Machine-learning estimates, not calculations

## cubic AuZn(111)/rhombohedral PtTe(0001) junction
ML-r2SCAN+rVV10 results
work of separation: 1 J/m²

## tetragonal Y2BiO2(001)/tetragonal Mn3Ga(001) junction
ML-r2SCAN+rVV10 results
work of separation: 2.6 J/m²

## film of CuZn(110) on rutile-structured SiO2(110)
ML-r2SCAN+rVV10 results
remark: this method failed a lab check: a work of adhesion's change between two substrates
work of separation: 0.6 J/m²

## Im-3m Ta(110) on F-43m LiZnN(100)
ML-r2SCAN+rVV10 results
remark: this method failed a lab check: work of separation
work of separation: 2.5 J/m²

## R-3m B13C2(01-12) on Fm-3m Li2S(110)
ML-r2SCAN+rVV10 results
remark: this method failed a lab check: work of separation
work of separation: 1.2 J/m²

## cubic LuMg(100)/cubic SrHg(100) junction
ML-r2SCAN+rVV10 results
work of separation: 2.2 J/m²

## layered LiNbO2(0001)/NaCl-type KI(110) junction
ML-r2SCAN+rVV10 results
work of separation: 0.4 J/m²

## P4/mmm TaRu(110) on I4/mmm La2O2Te(101)
ML-r2SCAN+rVV10 results
remark: this method failed a lab check: work of separation
work of separation: 1.6 J/m²